Estimates, from a fitted model

ML-estimated highest Γ-point phonon frequency [cm⁻¹]:
In₀.₃₈Ga₀.₆₂As (F4̄3m) is 260
Cd1 O10 Pr2 Tm4 is 642
Co1 Dy2 Mn1 O6 is 634
B4 Co3 Gd1 O12 is 1347
B2 Li1 is 1034
B4 N1 is 1304
As(OsBi3)4 is 187
B3 O7 Rb1 Si1 is 1450
Cs3K4ZnP2Sb is 317
BaNa2CO4 is 1379
Sb2 Y1 is 175
C1 Fe1 K6 O12 Os3 is 1119
CsSn2N2 (R-3m) is 617
KCu₀.₈Ni₀.₂C₂ is 1967
K2 N2 Pd1 is 1064
Mn1 Se6 Ti2 is 293
RbIn is 122
Mg1 O4 W2 (Fd3̄m) is 658
Hf₀.₈Zr₀.₂SiO₄ is 1027
Li2Zn(WS4)2 is 518
HfO (hafnium monoxide) is 474
Er1 Si3 is 385
Al2 H7 Rb1 is 1880
K₃V₂I₈.₉Br₀.₁ is 243